Estimates, from a fitted model

Columns: ML-estimated lattice constant a [Å]; ML-estimated room-temperature thermal conductivity [W/(cm K)]; ML-estimated atomic volume Ω [Å³]
R-3m Rb4ZnP2: 5.824 0.0116 38.0
P42/nmc Zr0.3Cd0.7O2: 5.054 0.0309 12.40
I4/mcm Y2Pt: 8.53 0.0495 25.0
F-43m Mg5P16Pt10: 8.08 0.062 16.70
R-3 Rb2TiTeO6: 6.43 0.0221 14.63
Pm-3n Ba3MgTe4: 7.45 0.0124 38.0
P4/nmm FeTe0.73Se0.27: 3.867 0.0320 21.3
P-421m Mo2.4Cr0.6GeN: 5.921 0.091 12.79